Surrogate-model predictions for known or invented materials (not calculations):

- Ni2TiSn in Fm-3m, (110) surface: ML-DFT (r2SCAN) WF 4.41 eV
- monoclinic Ti2FeC in P21/m: ML-DFT (r2SCAN) plasma frequency ωp 2.12 eV
- a-SiO2/a-HfO2 interface with Sn–V oxide interlayer (cation ratio 75:25): ML-DFT (r2SCAN) (remark: a learned potential made the glass; this method failed a lab check; the HfO2 is largely crystalline) Vth change -0.080 V
- AuSn/N-terminated diamond(110) metal-semiconductor junction: ML-DFT (r2SCAN) specific interface energy γi 5.07 J m⁻²